Estimated by a model fitted to DFT

* alpha-quartz SiO2 [P3221], Se on O's site next to interstitial H: surrogate HSE06 E_bind (Fermi energy at the valence band edge, positive if bound) -1.21 eV